## Ag2AcScTe4 in P2/m
ML-r2SCAN+rVV10 results
density of states effective mass of holes: 0.45 m0